Task: estimate the ML-r2SCAN+rVV10 result for triclinic Sc₂P₄Se₃O₁₀ (P-1).
Answer: rigidity modulus 21.4 GPa

Q: What does ML-r2SCAN give for alpha-Dy₂Si₂O₇?
A: The static εr is 12.7.

Q: What does ML-r2SCAN+rVV10 give for orthorhombic KSnI₃ (potassium tin iodide) (Pnma) (remark: without LO-TO splitting)?
A: The highest Γ-point phonon frequency is 142 cm-1.

Task: estimate the ML-r2SCAN+rVV10 result for TbZn(100) deposited on Mo(100) (remark: this method failed a lab check).
Answer: work of separation 3.88 J/m2

Q: What does ML-HSE06 + SOC give for Al0.6875Ga0.3125P0.625Sb0.375/GaP0.5Sb0.5 on Si0.75Ge0.25(001) (remark: this method failed a lab check)?
A: The conduction band step from Al₀.₆₈₇₅Ga₀.₃₁₂₅P₀.₆₂₅Sb₀.₃₇₅ to GaP₀.₅Sb₀.₅ is 0.25 eV.

Task: estimate the ML-r2SCAN with hybrid band edges result for the InAs/Sc₀.₈Ga₀.₂O₁.₅ interface (remark: a learned potential made the glass; this method failed a lab check).
Answer: electron tunneling barrier 3.19 eV

Task: estimate the ML-r2SCAN+rVV10 with HSE06 band edges result for CuGaS₂(110) on top of Sr₄As₂O(101), lattice match 2.
Answer: valence band step from Sr₄As₂O to CuGaS₂ -0.83 eV

Q: What does ML-r2SCAN give for trigonal Ba₃Be₂Ge₉O₂₃ (P3m1)?
A: The average electron effective mass is 0.41 mₑ.

Q: What does ML-r2SCAN give for Ca2Co5C4 (Fmmm)?
A: The ωp is 2.82 eV.

Task: estimate the ML-r2SCAN+rVV10 result for rhombohedral Cs₆SI₄ (01-12) (R-3c).
Answer: ionization potential (IP) 3.36 eV

Task: estimate the ML-r2SCAN and r2SCAN+rVV10 result for orthorhombic FrLa₂CuS₄ (francium lanthanum copper sulfide) (Cmcm).
Answer: optical permittivity ε_opt 5.76

Q: What does ML-r2SCAN+rVV10 with HSE06 band edges give for Ca₃Ti₂O₇(100) on top of ScPdSb(110)?
A: The valence band step from ScPdSb to Ca₃Ti₂O₇ is -3.80 eV.

Task: estimate the ML-r2SCAN result for the AlAs(110)–Cr interface.
Answer: interfacial energy γ 1.83 J/m2

Q: What does ML-r2SCAN with HSE06 band edges give for the AlAs(001)–IrGa interface (remark: this method failed a lab check)?
A: The ΦBn is 0.91 eV.

Q: What does ML-r2SCAN give for trigonal CsTlPbF₆ (cesium thallium lead fluoride) (P312)?
A: The predicted band gap Eg is 3.55 eV.

Task: estimate the ML-r2SCAN result for CuMoF6 (P-1).
Answer: average electron effective mass 5.9 mₑ

Task: estimate the ML-r2SCAN+D3 result for a-As₂₁Te₃₀Se₄₉ (at.%) (remark: a learned potential made the glass).
Answer: energy of formation (E_form) 0.04 eV per atom

Task: estimate the ML-HSE06 + SOC result for Al0.375Ga0.625N/In0.0625Al0.1875Ga0.75N on GaN(0001) (remark: this method failed a lab check).
Answer: valence band step from In₀.₀₆₂₅Al₀.₁₈₇₅Ga₀.₇₅N to Al₀.₃₇₅Ga₀.₆₂₅N -0.20 eV

Task: estimate the ML-r2SCAN result for triclinic Rb₂Nb₂HgAs₂O₁₂ (P-1).
Answer: average electron effective mass 1.22 mₑ

Q: What does ML-r2SCAN give for Sc6Ni7Al16 (Fm-3m)?
A: The ωp is 2.43 eV.

Task: estimate the ML-r2SCAN+U and HSE06 result for rhombohedral MgFe₂O₄ (magnesium iron oxide) (R-3m).
Answer: static εr 11.6

Q: What does ML-r2SCAN give for a neutral missing tellurium atom in rhombohedral Sc₂(TeO₄)₃ (R-3c) (Te-rich)?
A: The E_form is 10.10 eV.

Task: estimate the ML-r2SCAN+rVV10 with HSE06 band edges result for R-3m Ti5Al2C3(0001) on F-43m PrPdBi(110) (remark: this method failed a lab check; 4f levels left out).
Answer: ΦBn 0.21 eV

Task: estimate the ML-r2SCAN with HSE06 band edges result for the InAlAs₂(001)–VRh interface (remark: this method failed a lab check).
Answer: ΦBn 0.59 eV

Task: estimate the ML-r2SCAN with HSE06 band edges result for ScCo2 on InAlAs2(001) (remark: this method failed a lab check).
Answer: ΦBn 0.32 eV

Q: What does ML-r2SCAN+rVV10 give for monolayer Bi2Te3 on In(001)?
A: The Wad (unrelaxed) is 0.42 J/m2.

Task: estimate the ML-r2SCAN result for orthorhombic Zr-Ta-Tc compound ZrTaTc (101) (Imma).
Answer: γ_surf 2.85 J/m2

Q: What does ML-r2SCAN with HSE06's shift give for a-(SiO₂)₀.₃₆₈(MgO)₀.₃₃₇(TiO₂)₀.₂₄₂(Nb₂O₅)₀.₀₅₃ (remark: a learned potential made the glass; this method failed a lab check)?
A: The predicted Tauc gap is 4.48 eV.

Q: What does an ML model of a learned potential give for amorphous Al44Sr33Si16Mo7 oxide?
A: The volumetric mass density is 3.47 g/cm³.

Task: estimate the ML-r2SCAN result for rhombohedral Mn-W-Al compound MnW₄Al₅ (10-14) (R-3m).
Answer: γ_surf 2.18 J/m2

Task: estimate the ML-r2SCAN+rVV10 result for rhombohedral Lu₂Mo₃O₁₂ (lutetium molybdenum oxide) (R-3c).
Answer: average electron effective mass 2.29 mₑ

Task: estimate the ML model of a dielectric-dependent hybrid + SOC result for β-Al1.5Ga0.5O3/β-In0.25Ga1.75O3 on β-Al0.75Ga1.25O3(010) (remark: this method failed a lab check).
Answer: conduction band step from β-Al₁.₅Ga₀.₅O₃ to β-In₀.₂₅Ga₁.₇₅O₃ -1.82 eV